Surrogate-model predictions for real and hypothetical materials (not calculations).

Compound & Space group & Theory & Result \\
\hline
Na$_5$OBrF$_2$ & Immm & ML-r2SCAN+SOC & SOC-induced valence-band spin splitting 0.00 meV \\
BeB$_2$ON$_2$ & P3m1 & ML-r2SCAN shifted to the HSE06 gap & 589 nm refractive index 1.97 \\
Ag$_2$B$_2$OSe$_2$F$_2$ & I4/mmm & ML-r2SCAN meta-GGA & crystallographic density D$_x$ 5.07 g/cm3 \\
AgNaRb$_2$SeO & P$\bar{1}$ & ML-r2SCAN+rVV10 shifted to the HSE06 gap & optical absorption coefficient for vertical transitions at a wavelength of 589 nm 0.0 per μm \\